Values estimated by a neural network for materials that may not exist (not first-principles results):

[ML-r2SCAN+rVV10 with HSE06 band edges] Na₂O(111) deposited on Nb₂Se₉(010): VBO (film − the substrate) = -0.18 eV
[ML-r2SCAN+rVV10 with HSE06 band edges] P4/nmm BiOCl(001) on Cmc21 Sr2Nb2O7(010), fit 2: VBO (film − the substrate) = -0.72 eV
[ML-r2SCAN+rVV10 with HSE06 band edges] MgI₂(0001) deposited on CaNb₂O₄(010): VBO (film − the substrate) = -4.02 eV
[ML-r2SCAN+rVV10 with HSE06 band edges] MgO(100) deposited on HfS₂(0001): VBO (film − the substrate) = 0.26 eV
[ML-r2SCAN+rVV10 with HSE06 band edges] AgScO₂(01-12) deposited on SnTe(100), coincidence cell 4: VBO (film − the substrate) = -2.50 eV
[ML-r2SCAN+rVV10 with HSE06 band edges] Pm-3m BaZrO3(110) on Fm-3m SnTe(100), fit 2: VBO (film − the substrate) = -3.72 eV
[ML-r2SCAN+rVV10 with HSE06 band edges] CaTiO₃(010) deposited on Bi₂Se₃(0001): VBO (film − the substrate) = -1.16 eV
[ML-r2SCAN+rVV10 with HSE06 band edges] MgTe₂(110) deposited on Zr₃GeO₈(101): VBO (film − the substrate) = 3.38 eV
[ML-r2SCAN+rVV10 with HSE06 band edges] NiO(100) deposited on KMgH₃(100): VBO (film − the substrate) = 0.27 eV
[ML-r2SCAN+rVV10 with HSE06 band edges] ScNiBi(110) deposited on CaF₂(110): VBO (film − the substrate) = 7.02 eV
[ML-r2SCAN+rVV10 with HSE06 band edges] MnF₂(110) deposited on ScVO₄(110): VBO (film − the substrate) = 1.31 eV
[ML-r2SCAN+rVV10 with HSE06 band edges] LiCl(100) deposited on hexagonal CdSe(10-10): VBO (film − the substrate) = -2.13 eV